Estimates for ideal, clean interfaces

ML-r²SCAN+rVV10 run on rock-salt TbAs(100) on top of A15 Nb3Te(100) finished: work of separation = 2.1 J/m²
ML-r²SCAN+rVV10 run on bcc Li(110) on top of monoclinic NdSe2(100) (remark: this method failed a lab check: work of separation) finished: work of separation = 1.3 J/m²
ML-r²SCAN+rVV10 run on orthorhombic Ru5Si3(010) on top of tetragonal RbAlF4(100) (remark: this method failed a lab check: work of separation) finished: work of separation = 0.5 J/m²
ML-r²SCAN+rVV10 run on cubic RhSi(100) on top of rock-salt LuN(100) (remark: this method failed a lab check: work of separation) finished: work of separation = 2.2 J/m²